ML-r2SCAN+rVV10 predicts that Ag3NbF8 (C222) has a predicted band gap of 1.64 eV.